Estimates, from a fitted model

# ML-estimated band gap [eV]; ML-estimated volume per atom [Å^3]; ML-estimated formation enthalpy per atom [eV/atom]
Zr0.99Se0.01O2 | 5.3, 11.44, -3.8
PbZn2Ge2O7 | 3.7, 13.82, -1.8
Sc3ZnBi3S10 | 1.3, 22.8, -1.2
Li1.9Na0.1ZrTeO6 (R3, rhombohedral) | 4.1, 10.77, -2.4
CsInZnSe3 | 2.5, 31.3, -1.0
KNbAs2S6 | 1.8, 24.0, -0.70
In1.65Cu0.2Se2.8 | 1.2, 27.4, -0.60
GaAs0.7Bi0.3 | 0.39, 24.8, -0.28
Bi1.16Sb0.84Se3 | 0.8, 27.6, -0.27
Al0.23Ga1.77O3 | 5.1, 10.40, -2.4
Rb2PdCl4 | 1.9, 32.1, -1.6
AgCa2AlTe4 | 1.9, 30.8, -1.1
AuI3 | 1.0, 37.5, -0.06
Zn2BiAlTe5 | 1.0, 30.5, -0.46
Zn0.43Mn0.57Ga2Se4 | 2.4, 24.4, -0.8
Rb2In2SiS6 | 3.2, 27.5, -1.1